Machine-learning estimates, not calculations

Calculations on Sc on Zr's site next to Ta on Hf's site in HfZrO4 in Pc (an ordered alloy) with ML-estimated HSE06 hybrid DFT (remark: shallow levels aren't counted) yield a transition level above valence band (-4/-5) of 5.56 eV.
With surrogate HSE06 hybrid DFT, we obtain for a Na–C defect pair (Naᵢ–C_{O}) in hexagonal lanthanum(III) oxide in P3̄m1 (remark: shallow levels aren't counted) a transition level above valence band (+5/+3) of 2.81 eV.